Estimates from a network trained on simulations for real and hypothetical materials (not calculations):

Calculations on BaNiCr2O8 (C2/m) with ML-r2SCAN+U yield a separation between the lowest conduction band and the next one of the same spin of 0.09 eV.